Approximate values from a learned model for real and hypothetical materials.

1. amorphous PH (atomic ratio P:H = 96:4, 2.406 g/cm3): ML-r²SCAN+rVV10 (remark: a learned potential made the glass) Young's modulus 70 GPa
2. film of TbMg (110) on Mg (0001): ML-r²SCAN+rVV10 (remark: this method failed a lab check) work of separation 1.69 J/m²
3. Cr(110) on KBr(001) (rock salt structure): ML-r²SCAN+rVV10 with HSE06 band edges electron barrier 1.41 eV
4. Lu8Hf3Se18 (C2), cerium replacing hafnium (Ce_Hf): ML-r²SCAN+rVV10 with HSE06 band edges (remark: further charges may be stable) transition level above valence band (0/-1) 1.43 eV